# Neural-network predictions for known or invented materials

Na26ScNb7O32 (P1)
functional: ML-r²SCAN
estimated least direct gap: 3.93 eV

Sn2Ge13P13H42N2 (P-1)
functional: ML-r2SCAN+rVV10
estimated least direct gap: 1.45 eV